ML-r²SCAN+rVV10 predicts that the (102) Mg3Sn2 surface (P4/mbm, No. 127) has a surface formation energy of 0.7 J/m^2. ML-r²SCAN+D4 gives the (102) Pd4Ta7GeF48 surface (P1, No. 1) a surface formation energy of 0.2 J/m^2.